Surrogate-model predictions

Calculations on BaAu2O4(100) covered by MoGe2(001) with surrogate r²SCAN+rVV10 (remark: this method failed a lab check: work of separation) yield a work of separation of 3.47 J/m².
Calculations on LuRh2(110) covered by V8N(100) with surrogate r²SCAN+rVV10 yield a work of separation of 5.06 J/m².
With surrogate r²SCAN+rVV10, we obtain for NiF2(100) covered by TiW(100) [bcc (100)] (remark: this method failed a lab check: work of separation) a work of separation of 1.51 J/m².
Calculations on Ca2PI(0001) covered by WSe2(0001) with surrogate r²SCAN+rVV10 yield a work of separation of 0.17 J/m².
With surrogate r²SCAN+rVV10, we obtain for Nd2O3(0001) covered by RbF(100) a work of separation of 0.36 J/m².
With surrogate r²SCAN+rVV10, we obtain for InSb(100) covered by K2O(110) a work of separation of 1.07 J/m².
With surrogate r²SCAN+rVV10, we obtain for Sr4As2O(001) covered by BaWO4(112) a work of separation of 0.52 J/m².
With surrogate r²SCAN+rVV10, we obtain for MgO(100) covered by Cu3Al(021) (remark: this method failed a lab check: work of separation) a work of separation of 0.83 J/m².
Calculations on Y2C(0001) covered by TiB(001) with surrogate r²SCAN+rVV10 yield a work of separation of 2.97 J/m².
With surrogate r²SCAN+rVV10, we obtain for AgScO2(11-20) covered by Ni3Si(110) (remark: this method failed a lab check: work of separation) a work of separation of 1.91 J/m².
With surrogate r²SCAN+rVV10, we obtain for R-3c LaCuO3(01-12) on Pm-3m CoGa(110) a work of separation of 3.24 J/m².
Calculations on I4/mmm Li2CN2(101) on R3m InSe(0001) with surrogate r²SCAN+rVV10 yield a work of separation of 0.3 J/m².
With surrogate r²SCAN+rVV10, we obtain for PtSb(10-11) covered by AlB2-type YSi2(11-20) a work of separation of 2.34 J/m².
Calculations on ferroelectric orthorhombic ZrO2(100) covered by P2O5(100) with surrogate r²SCAN+rVV10 yield a work of separation of 0.86 J/m².
Calculations on P-3m1 ZrTe2(0001) on I4/mcm Hf2Si(211) with surrogate r²SCAN+rVV10 yield a work of separation of 1.21 J/m².
Calculations on ScAlN2(010) [wurtzite (10-10)] covered by NbAu2(11-20) with surrogate r²SCAN+rVV10 (remark: this method failed a lab check: work of separation) yield a work of separation of 2.38 J/m².